Q: What does ML-r2SCAN+rVV10 give for the Bi2IrRhZr2 (10-1) surface (Pm)?
A: The surface energy is 1.76 J/m².

Task: estimate the ML-DFT (r2SCAN) result for the Si4TiV9W2 (112) surface (P-4m2).
Answer: surface energy 2.63 J/m²

Q: What does ML-DFT (r2SCAN) give for the O12Ta6V (110) surface (I422)?
A: The surface energy is 1.24 J/m².

Task: estimate the ML-DFT (r2SCAN) result for the Fr4Mo4Si3 (210) surface (P4).
Answer: surface energy 0.26 J/m²